Estimates, from a fitted model

# ML-estimated Debye temperature [K]; ML-estimated compression modulus [GPa]; ML-estimated formation enthalpy [eV/at.]; ML-estimated average atomic volume [Å³]
TaSe0.8S1.2: 210 49.3 -1.1 20.5
Lu0.92Sc0.08MnSi: 340 111 -0.63 17.58
Ag2CdI4: 91 12.9 -0.52 36.6
Ge0.4Sn0.6O2: 610 220 -2.0 10.86
C2GdRh: 370 155 -0.42 13.63
Pb0.1Mg0.9Pd1.25Sb: 250 86 -0.63 19.63
YSi7Mo3: 620 171 -0.48 14.82
ZrFeSiNi: 430 167 -0.64 13.67